Properties predicted by machine learning (not simulated directly):

monoclinic hafnium silicate (010) surface [P2/c, #13], from the bulk band edges; ML-HSE; ionization energy 9.1 eV
Sr3Sc3RhF18 [Immm]; ML-r²SCAN; predicted band gap 2.3 eV
cubic thallium tantalum selenide [I$\bar{4}$3m, #217], migration of the Tl vacancy, ion charge: 1, path: the easiest; ML-r²SCAN+rVV10 on a learned potential's paths; migration barrier 0.2 eV
monoclinic Nb$_3$Se$_8$Br$_4$ [C2/m, #12], neutral Br-site vacancy (V$_{\mathrm{Br}}$), in the bromine-rich limit; ML-r²SCAN+rVV10; formation energy 2.6 eV